Machine-learning estimates, not calculations

AlB₂ (101̄2) (P6/mmm)/HoTe (100) (Fm3̄m) interface | ML-estimated r2SCAN+rVV10 | work of separation: 1.72 J/m²
Pm-3m AuZn(100) on Im-3m Mo(111) | ML-estimated r2SCAN+rVV10 | work of separation: 3.66 J/m²
YScO₃ (110) (Pnma)/AgScO₂ (0001) (R3̄m) interface | ML-estimated r2SCAN+rVV10 | work of separation: 1.56 J/m²
Si₂N₂O (110) (Cmc2₁)/PtF₄ (010) (Fdd2) interface | ML-estimated r2SCAN+rVV10 | work of separation: 2.75 J/m²
Pm-3n W(111) on I41/amd LuVO4(100) | ML-estimated r2SCAN+rVV10 (remark: this method failed a lab check: work of separation) | work of separation: 2.04 J/m²
NbO (100) (Pm3̄m)/BaCu₂Se₂ (100) (Pnma) interface | ML-estimated r2SCAN+rVV10 (remark: this method failed a lab check: work of separation) | work of separation: 2.7 J/m²
Pd₇Se₄ (110) (P2₁2₁2)/SrMoO₄ (101) (I4₁/a) interface | ML-estimated r2SCAN+rVV10 (remark: this method failed a lab check: work of separation) | work of separation: 0.71 J/m²
TaB (010) (Cmcm)/InSb (110) (F4̄3m) interface | ML-estimated r2SCAN+rVV10 (remark: this method failed a lab check: work of separation) | work of separation: 2.87 J/m²
PtSi (011) (Pnma)/MoSe₂ (0001) (P6₃/mmc) interface | ML-estimated r2SCAN+rVV10 (remark: this method failed a lab check: work of separation) | work of separation: 0.65 J/m²
BiTi₈O₇ (010) (Cmmm)/NaTmS₂ (101̄4) (R3̄m) interface | ML-estimated r2SCAN+rVV10 (remark: this method failed a lab check: work of separation) | work of separation: 1.11 J/m²
Ti₃SiC₂ (101̄2) (P6₃/mmc)/IrO₂ (110) (P4₂/mnm) interface | ML-estimated r2SCAN+rVV10 | work of separation: 3.44 J/m²
NbN (101̄2) (P6̄m2)/XeF₂ (101) (I4/mmm) interface | ML-estimated r2SCAN+rVV10 (remark: this method failed a lab check: work of separation) | work of separation: 4.6 J/m²
Pa (110) (I4/mmm)/Co (100) (Fm3̄m) interface | ML-estimated r2SCAN+rVV10 | work of separation: 5.26 J/m²
LaGa₂ (0001) (P6/mmm)/CuAlS₂ (110) (I4̄2d) interface | ML-estimated r2SCAN+rVV10 (remark: this method failed a lab check: work of separation) | work of separation: 1.64 J/m²
Au (110) (Fm3̄m)/Rb₂TeCl₆ (111) (Fm3̄m) interface | ML-estimated r2SCAN+rVV10 (remark: this method failed a lab check: work of separation) | work of separation: 0.41 J/m²
Pnma Ni3B(010) on Fm-3m ZrN(100) | ML-estimated r2SCAN+rVV10 | work of separation: 3.59 J/m²
ThN (111) (Fm3̄m)/NiSi (111) (Pnma) interface | ML-estimated r2SCAN+rVV10 | work of separation: 3.94 J/m²
P63/mmc Be(0001) on Cmce CoGe2(111) | ML-estimated r2SCAN+rVV10 | work of separation: 2.38 J/m²
P63/mmc Tc(10-10) on Pm-3m ScAl3(110) | ML-estimated r2SCAN+rVV10 | work of separation: 3.53 J/m²
CaSO₄ (001) (Cmcm)/ZrSiO₄ (100) (I4₁/amd) interface | ML-estimated r2SCAN+rVV10 | work of separation: 0.5 J/m²
LaH₂ (111) (Fm3̄m)/CsAgO (100) (I4/m) interface | ML-estimated r2SCAN+rVV10 (remark: this method failed a lab check: work of separation) | work of separation: 0.71 J/m²
HoMg (100) (Pm3̄m)/Cu₃Al (100) (Pmmn) interface | ML-estimated r2SCAN+rVV10 | work of separation: 2.73 J/m²
Co (100) (Fm3̄m)/Si₂N₂O (100) (Cmc2₁) interface | ML-estimated r2SCAN+rVV10 (remark: this method failed a lab check: work of separation) | work of separation: 2.27 J/m²
LiCl (100) (Fm3̄m)/InAs (110) (F4̄3m) interface | ML-estimated r2SCAN+rVV10 | work of separation: 0.23 J/m²
WTe₂ (001) (Pmn2₁)/RbSmS₂ (101̄4) (R3̄m) interface | ML-estimated r2SCAN+rVV10 (remark: this method failed a lab check: work of separation) | work of separation: 0.29 J/m²
TaC (100) (Fm3̄m)/RhTe (101̄0) (P6₃/mmc) interface | ML-estimated r2SCAN+rVV10 | work of separation: 1.03 J/m²
P3112 V6C5(0001) on P42/mnm GeO2(101) | ML-estimated r2SCAN+rVV10 (remark: this method failed a lab check: work of separation) | work of separation: 3.51 J/m²
MoB₂ (011̄2) (R3̄m)/HfRu (100) (Pm3̄m) interface | ML-estimated r2SCAN+rVV10 | work of separation: 4.27 J/m²
ZrIr₃ (100) (Pm3̄m)/YMg (111) (Pm3̄m) interface | ML-estimated r2SCAN+rVV10 | work of separation: 4.15 J/m²
V₆C₅ (0001) (P3₁12)/CdZnTe₂ (100) (P4̄m2) [zincblende (110)] interface | ML-estimated r2SCAN+rVV10 (remark: this method failed a lab check: work of separation) | work of separation: 1.42 J/m²
Ibam Ba2ZnAs2(010) on P42/mnm ZnF2(110) | ML-estimated r2SCAN+rVV10 | work of separation: 0.9 J/m²
Im-3m W(110) on Fm-3m YB12(110) | ML-estimated r2SCAN+rVV10 | work of separation: 5.23 J/m²